Surrogate-model predictions

Formula  Space group  Case  Functional  Result
hexagonal La2O3  P-3m1  S on O's site next to Sr on La's site  surrogate HSE06  association energy for S_{O}⁺⁴ + Sr_{La}⁻¹ ⇌ (S_{O}-Sr_{La})⁺³ (isolated defects minus complex) 1 eV
hexagonal boron nitride  -  Cu_{i}-Sr_{B} pair  ML-estimated HSE06  association energy for Sr_{B}⁺¹ + Cu_{i}⁺¹ ⇌ (Sr_{B}-Cu_{i})⁺² (isolated defects minus complex) 1.03 eV
hafnon (hafnium(IV) silicate)  -  Fe_{i}-Nb_{Si} pair  ML-HSE06  association energy for Nb_{Si}⁺¹ + Fe_{i}⁺³ ⇌ (Nb_{Si}-Fe_{i})⁺⁴ (isolated defects minus complex) -0.93 eV
low quartz (silicon(IV) oxide)  -  Fe_{i}-P_{O} pair  ML-HSE06  association energy for P_{O}⁻¹ + Fe_{i}⁺¹ ⇌ (P_{O}-Fe_{i})⁰ (isolated defects minus complex) 2.2 eV
monoclinic zirconium(IV) oxide  #14  Hf_{Zr}-As_{Zr} pair  ML-predicted HSE06  association energy for EF at the CBM (isolated defects minus complex) 0.05 eV
2H-tungsten(IV) selenide  -  K_{i}-Ag_{W} pair  ML-predicted HSE06  association energy for EF at midgap (isolated defects minus complex) 0.77 eV
wurtzite zinc monoxide  -  V_{O}-Hf_{Zn} pair  surrogate HSE06  association energy for Hf_{Zn}⁺² + V_{O}⁰ ⇌ (Hf_{Zn}-V_{O})⁺² (isolated defects minus complex) -0.36 eV
cubic BAs  F-43m  Zn on B's site next to interstitial F  ML-predicted HSE06  association energy for Zn_{B}⁻¹ + F_{i}⁺¹ ⇌ (Zn_{B}-F_{i})⁰ (isolated defects minus complex) 0.81 eV
alpha-aluminum(III) oxide  #167  Fe_{i}-Se_{O} pair  surrogate HSE06  association energy for Se_{O}⁰ + Fe_{i}⁺¹ ⇌ (Se_{O}-Fe_{i})⁺¹ (isolated defects minus complex) 0.33 eV
monoclinic gallium sesquioxide  -  Mo_{Ga}-Li_{Ga} pair  ML-estimated HSE06  association energy for Li_{Ga}⁻¹ + Mo_{Ga}⁺³ ⇌ (Li_{Ga}-Mo_{Ga})⁺² (isolated defects minus complex) 1.66 eV
cassiterite (tin(IV) oxide)  -  P_{O}-In_{Sn} pair  ML-HSE06  association energy for In_{Sn}⁰ + P_{O}⁺⁵ ⇌ (In_{Sn}-P_{O})⁺⁵ (isolated defects minus complex) 2.62 eV
cubic gallium monoarsenide  -  W_{Ga}-W_{Ga} pair  ML-predicted HSE06  association energy for W_{Ga}⁺¹ + W_{Ga}⁺¹ ⇌ (W_{Ga}-W_{Ga})⁺² (isolated defects minus complex) 0.12 eV
c-elemental silicon  -  Cr_{i}-Lu_{Si} pair  ML-estimated HSE06  association energy for Lu_{Si}⁰ + Cr_{i}⁺¹ ⇌ (Lu_{Si}-Cr_{i})⁺¹ (isolated defects minus complex) 0.86 eV
w-aluminium nitride  -  C_{i}-Sc_{Al} pair  ML-estimated HSE06  association energy for neutral defects (isolated defects minus complex) 0.54 eV
wurtzite GaN  P63mc  Ba on Ga's site next to Cd on Ga's site  ML-HSE06  association energy for Ba_{Ga}⁰ + Cd_{Ga}⁻¹ ⇌ (Ba_{Ga}-Cd_{Ga})⁻¹ (isolated defects minus complex) 0.3 eV
cuprite (red copper oxide)  -  Mg_{Cu}-La_{Cu} pair  surrogate HSE06  association energy for La_{Cu}⁰ + Mg_{Cu}⁺¹ ⇌ (La_{Cu}-Mg_{Cu})⁺¹ (isolated defects minus complex) 0.76 eV
4H-SiC  P63mc  In on C's site next to Sc on Si's site  ML-predicted HSE06  association energy for In_{C}⁻¹ + Sc_{Si}⁻¹ ⇌ (In_{C}-Sc_{Si})⁻² (isolated defects minus complex) -0.5 eV
c-diindium trioxide  -  Ge_{In}-Be_{In} pair  surrogate HSE06  association energy for neutral defects (isolated defects minus complex) 1.9 eV
diamond-cubic Ge  Fd-3m  Te on Ge's site next to interstitial H  ML-predicted HSE06  association energy for Te_{Ge}⁺² + H_{i}⁻¹ ⇌ (Te_{Ge}-H_{i})⁺¹ (isolated defects minus complex) 1.3 eV
tungstenite (tungsten(IV) sulfide)  #194  Ti_{W}-C_{W} pair  ML-estimated HSE06  association energy for C_{W}⁻¹ + Ti_{W}⁻¹ ⇌ (C_{W}-Ti_{W})⁻² (isolated defects minus complex) 0.25 eV
tetragonal zirconium(IV) silicate  #141  Ti_{Zr}-Mg_{Si} pair  estimated HSE06  association energy for Mg_{Si}⁺¹ + Ti_{Zr}⁺¹ ⇌ (Mg_{Si}-Ti_{Zr})⁺² (isolated defects minus complex) 0.52 eV
C  Fd-3m  Li on C's site next to interstitial Ni  ML-estimated HSE06  association energy for EF at the VBM (isolated defects minus complex) 3.07 eV
m-hafnium(IV) oxide  -  Se_{O}-Ag_{Hf} pair  estimated HSE06  association energy for neutral defects (isolated defects minus complex) 3.83 eV
rutile germanium(IV) oxide  -  Zr_{Ge}-B_{Ge} pair  ML-predicted HSE06  association energy for EF at midgap (isolated defects minus complex) 0.28 eV
CuAu-type GaInAs2  -  Sn_{In}-Sc_{In} pair, an ordered alloy  ML-estimated HSE06  association energy for Sc_{In}⁰ + Sn_{In}⁺¹ ⇌ (Sc_{In}-Sn_{In})⁺¹ (isolated defects minus complex) -0.03 eV
2H-MoS2  P63/mmc  Ga on S's site next to Zr on Mo's site  surrogate HSE06  association energy for EF at midgap (isolated defects minus complex) 0.56 eV
zincblende indium monophosphide  #216  B_{In}-B_{In} pair  ML-predicted HSE06  association energy for EF at midgap (isolated defects minus complex) -0.24 eV
Si2N2O  Cmc21  B on Si's site next to Fe on Si's site  ML-HSE06  association energy for B_{Si}⁻¹ + Fe_{Si}⁻² ⇌ (B_{Si}-Fe_{Si})⁻³ (isolated defects minus complex) -1.08 eV
cubic calcium difluoride  #225  Mo_{Ca}-Hf_{Ca} pair  ML-predicted HSE06  association energy for Hf_{Ca}⁺¹ + Mo_{Ca}⁰ ⇌ (Hf_{Ca}-Mo_{Ca})⁺¹ (isolated defects minus complex) 0.83 eV
cubic Sc2O3  Ia-3  Ge on Sc's site next to S on O's site  surrogate HSE06  association energy for Ge_{Sc}⁺¹ + S_{O}⁺² ⇌ (Ge_{Sc}-S_{O})⁺³ (isolated defects minus complex) 0.54 eV
anatase (titanium(IV) oxide)  -  Li_{Ti}-La_{Ti} pair  estimated HSE06  association energy for La_{Ti}⁻¹ + Li_{Ti}⁻¹ ⇌ (La_{Ti}-Li_{Ti})⁻² (isolated defects minus complex) 0.59 eV
wurtzite beryllium monoxide  -  K_{i}-Mg_{Be} pair  ML-predicted HSE06  association energy for EF at midgap (isolated defects minus complex) 0.1 eV